ML-r2SCAN+U gives Ruddlesden-Popper BaLa2Fe2O7 a d ln μ/d ln V of the magnetic moment μ of 0.10.